Estimates for ideal, clean interfaces

{"compound": "Pnma Ir2Si(100) on Fd-3m YRh2(110)", "method": "ML-r²SCAN+rVV10", "work of separation [J/m²]": 4.4}
{"compound": "Pt(111) on GaN(10−10) (wurtzite structure)", "method": "ML-r²SCAN+rVV10", "remark": "this method failed its lab check", "work of separation [J/m²]": 2.4}